Estimated by a model fitted to DFT

[surrogate HSE06] ZrO2 [P42/nmc], 0 state of interstitial Ag atoms, tetragonal: migration barrier = 1.33 eV
[ML-predicted r2SCAN] HfSiO4, +1 state of Fe in interstitial configuration, zircon-type: hopping barrier for long-range diffusion = 0.53 eV
[estimated HSE06] C, interstitial Be atom carrying total charge +2, diamond-cubic: migration barrier = 1.39 eV
[surrogate r2SCAN] ZnS [F-43m], Si_Zn–V_Zn pair in the 0 charge state, zinc-blende: long-range migration barrier = 1.94 eV
[ML-estimated HSE06] bixbyite Y2O3, -4 state of Ba_Y bound to a nearest-neighbour Y vacancy: activation energy for migration = 2.63 eV
[ML-estimated r2SCAN] quartz-type GeO2, Mo interstitial [+1]: kinetic barrier to long-range diffusion = 0.86 eV
[ML-predicted r2SCAN] La2O3 [P-3m1], Nb migration by the interstitial mechanism, hexagonal, charge +3: diffusion barrier = 1.83 eV
[estimated r2SCAN] GaAs [F-43m], Cr migration by the interstitial mechanism, zinc-blende, charge 0: migration energy = 0.5 eV
[ML-estimated HSE06] SiC [P63mc], As migration by the vacancy mechanism, 4H, on C's site, paired with a vacancy of C, charge -1: migration barrier = 4.16 eV
[estimated r2SCAN] orthorhombic Si2N2O, diffusing Au interstitials, q = 0: energy barrier for diffusion (excluding formation) = 0.56 eV
[ML-predicted HSE06] bulk 2H-WSe2, Fe_i in charge state 0: migration barrier = 1.04 eV
[ML-HSE06] HfO2, Co on interstitial sites [+2], polar orthorhombic: energy barrier for diffusion (excluding formation) = 2.84 eV
[ML-predicted HSE06] Si [Fd-3m], W on interstitial sites in the +2 charge state, diamond-cubic: hopping barrier for long-range diffusion = 1.72 eV
[ML-HSE06] CdTe, -1 state of interstitial N, zinc-blende: migration barrier = 1.08 eV
[ML-r2SCAN] Y3Al5O12, +4 state of interstitially diffusing Ge, garnet: energy barrier for diffusion (excluding formation) = 1.35 eV
[ML-estimated r2SCAN] zinc-blende ZnSe, Zr(i) [0]: migration barrier = 1.25 eV
[ML-predicted r2SCAN] zircon, ZrSiO4, interstitially diffusing Pd carrying total charge +3: migration barrier = 0.8 eV
[ML-r2SCAN] C54 TiSi2, Li substituting Si and migrating via a Si vacancy: energy barrier for diffusion (excluding formation) = 1.26 eV
[ML-estimated r2SCAN] TiO2 [P42/mnm], Mn migration by the interstitial mechanism, rutile, charge +2: migration barrier = 0.85 eV
[ML-estimated r2SCAN] ZnO [P63mc], diffusing B interstitials in charge state +1, wurtzite: migration barrier = 1.09 eV
[estimated HSE06] zinc-blende AlAs, interstitial Mo atom with charge +2: long-range migration barrier = 1.41 eV
[ML-predicted r2SCAN] bixbyite In2O3, mobile interstitial Mn in charge state +4: long-range migration barrier = 1.46 eV
[estimated r2SCAN] TiN [Fm-3m], N-site Ru with an adjacent N vacancy, rock-salt: migration enthalpy = 3.95 eV
[ML-r2SCAN] Al2O3 [C2/m], Cr atom at an interstitial site with charge +1, θ-phase: hopping barrier for long-range diffusion = 0.39 eV
[ML-predicted r2SCAN] BeO [P63mc], mobile interstitial Br in charge state -1, wurtzite: activation energy for migration = 1.81 eV
[ML-predicted r2SCAN] orthorhombic YF3, Cu_i carrying total charge +2: migration energy = 1.61 eV
[ML-HSE06] SnO2 [P42/mnm], Fe migration by the interstitial mechanism, rutile, charge +1: migration energy = 0.21 eV
[ML-estimated r2SCAN] bcc Ta, P on the Ta site paired with a Ta vacancy: kinetic barrier to long-range diffusion = 1.06 eV
[surrogate r2SCAN] AlN [P63mc], +2 state of substitutional Te on the N sublattice diffusing with a N vacancy, wurtzite: activation energy for migration = 4.83 eV
[ML-r2SCAN] YOF [R-3m], migration of interstitial N, rhombohedral, charge -1: migration barrier = 1.39 eV
[surrogate HSE06] Ga2O3 [C2/m], +2 state of vacancy-mediated C_O (V_O partner), β-phase: migration barrier = 2.29 eV
[ML-predicted r2SCAN] NiSi2, Mo_Si with a neighbouring V_Si, fluorite-type: energy barrier for diffusion (excluding formation) = 1.92 eV